| Compound | Theory | Remark | Result |
|---|---|---|---|
| amorphous Se93Y7 oxide | ML-DFT-r2SCAN | a learned potential made the glass | predicted gap with tail states 3.1 eV |
| amorphous Si0.62Al0.38O1.185N0.416 | ML-DFT-r2SCAN | a learned potential made the glass | predicted gap with tail states 3.7 eV |
| amorphous Sr0.52Si0.36Al0.12O0.998N0.281 | ML-DFT-HSE06 | a learned potential made the glass | predicted gap with tail states 3.7 eV |
| amorphous Si0.61Sr0.39O1.232N0.252 | ML-DFT-r2SCAN | a learned potential made the glass | predicted gap with tail states 3.5 eV |
| amorphous Ge43Sb12S36Te9 | ML-r²SCAN+D3 | a learned potential made the glass | predicted gap without tail states 1.3 eV |
| amorphous 74.1SiO2·20.1SrO·5.8Al2O3 | ML-DFT-HSE06 | a learned potential made the glass | predicted gap with tail states 5.5 eV |
| amorphous 70Ga2O3·19Al2O3·11La2O3 | ML-DFT-r2SCAN | a learned potential made the glass | predicted gap with tail states 3.5 eV |
| amorphous Si79Y21 oxide | ML-DFT-HSE06 | a learned potential made the glass | predicted gap with tail states 5.9 eV |
| amorphous 49.4TiO2·23.5Y2O3·27.2SiO2 | ML-DFT-HSE06 | a learned potential made the glass | predicted gap with tail states 4.5 eV |
| amorphous Tb51Si49 oxynitride with 37% N | ML-DFT-HSE06 | a learned potential made the glass | predicted gap with tail states 4.1 eV |
| amorphous Si–Al–Sr–O–N (19.7 at.% Si, 17.3 at.% Al, 3.2 at.% Sr, 41.8 at.% O and 17.9 at.% N) | ML-DFT-r2SCAN | a learned potential made the glass | predicted gap with tail states 3.5 eV |
| amorphous 90.7SiO2·6.2TiO2·3.1Ta2O5 | ML-DFT-r2SCAN | a learned potential made the glass | predicted gap with tail states 4.2 eV |
| amorphous Si83La9Y8 oxynitride with 28% N | ML-DFT-HSE06 | a learned potential made the glass | predicted gap with tail states 4.6 eV |
| amorphous 73.4SiO2·26.6La2O3 | ML-DFT-HSE06 | a learned potential made the glass | predicted gap with tail states 5.8 eV |
| amorphous Se8Si23Te69 | ML-DFT-HSE06 | a learned potential made the glass | predicted gap without tail states 1.6 eV |
| amorphous La0.5Si0.5O1.126N0.416 | ML-DFT-HSE06 | a learned potential made the glass | predicted gap with tail states 4.3 eV |
| amorphous Si0.8Mg0.2O1.447N0.236 | ML-DFT-HSE06 | a learned potential made the glass | predicted gap with tail states 4.8 eV |
| amorphous Ge27Sb23Te50 | ML-DFT-HSE06 | a learned potential made the glass | predicted gap without tail states 1.2 eV |
| amorphous Al0.38Si0.34Y0.28O0.835N0.557 | ML-DFT-r2SCAN | a learned potential made the glass | predicted gap with tail states 3.3 eV |
| amorphous 39.2Al2O3·20.8Sc2O3·40SiO2 | ML-DFT-r2SCAN | a learned potential made the glass | predicted gap with tail states 4.3 eV |
| amorphous Ga11Si21As14Te42Se12 | ML-r²SCAN+D3 | a learned potential made the glass | predicted gap without tail states 1.3 eV |
| amorphous Sr0.59Si0.41O0.874N0.357 | ML-DFT-HSE06 | a learned potential made the glass | predicted gap with tail states 3.4 eV |
| amorphous Ge0.49Mg0.26Ta0.14Y0.11O1.602N0.102 | ML-DFT-HSE06 | a learned potential made the glass | predicted gap with tail states 4.4 eV |
| amorphous Si96La4 oxide | ML-DFT-r2SCAN | a learned potential made the glass | predicted gap with tail states 5.0 eV |
| amorphous Ga9Ge10As33Te6S42 | ML-r²SCAN+D3 | a learned potential made the glass | predicted gap without tail states 1.6 eV |
| amorphous As37Ge19Ga9S35 | ML-DFT-HSE06 | a learned potential made the glass | predicted gap without tail states 2.0 eV |
| amorphous Ge7As28Te34Se31 | ML-DFT-HSE06 | a learned potential made the glass | predicted gap without tail states 1.7 eV |
| amorphous As52Se48 | ML-r²SCAN+D3 | a learned potential made the glass | predicted gap without tail states 1.6 eV |
| amorphous Sb25S75 | ML-r²SCAN+D3 | a learned potential made the glass | predicted gap without tail states 1.4 eV |
| amorphous Ge24As25Te51 | ML-r²SCAN+D3 | a learned potential made the glass | predicted gap without tail states 1.0 eV |
| amorphous Si88Al8Sr4 oxide | ML-DFT-HSE06 | a learned potential made the glass | predicted gap with tail states 5.9 eV |
| amorphous Ga9Ge10Sb22Se59 | ML-DFT-HSE06 | a learned potential made the glass | predicted gap without tail states 2.1 eV |